Estimates from a network trained on simulations for materials that may not exist (not simulated directly):

ML-HSE06 on a learned potential's paths predicts that migration of the lithium interstitial in LiZnGaSe3 [No. 8] (ion charge: 1, path: the easiest) has a diffusion barrier of 0.4 eV.
ML-r2SCAN+U predicts that Y2CrSbO7 [No. 74] has a high-frequency relative permittivity of 4.3.
ML-r2SCAN meta-GGA predicts that the VCr4Mo4(131) surface [No. 69] has a vacuum work function of 4.5 eV.
ML-r2SCAN+rVV10 predicts that the Os(0001)/α-cristobalite-type SiO2(001) interface (remark: this method failed a lab check) has an interfacial work of separation of 2.3 J m-2.